Estimates from a network trained on simulations for known or invented materials (not calculations).

With ML-DFT-HSE06, we obtain for chlorine on the oxygen site in monoclinic Rb2Bi2(SeO3)3F2 (Cm) (remark: further charges may be stable) a (0/−1) acceptor level above the valence band of 2.67 eV.
Calculations on calcium on the sodium site in orthorhombic KNa2YSi6O15 (Imma) (in the growth that favours it most) with ML-r2SCAN with HSE06 band edges (remark: further charges may be stable) yield a midgap formation energy of -0.85 eV.